Machine-learning estimates, not calculations

## ZrTe(10$\bar{1}$0) deposited on TlF(100)
estimated r2SCAN+rVV10 results
remark: this method failed a lab check: work of separation
work of separation: 0.29 J/m²

## HfMo$_{2}$(100) deposited on Cu$_{3}$Au(110)
estimated r2SCAN+rVV10 results
work of separation: 3.83 J/m²

## Nb$_{2}$AlC(0001) deposited on BP(110)
estimated r2SCAN+rVV10 results
remark: this method failed a lab check: work of separation
work of separation: 3.59 J/m²

## Pd$_{13}$Te$_{3}$(111) deposited on VRh$_{3}$(111)
estimated r2SCAN+rVV10 results
work of separation: 3.42 J/m²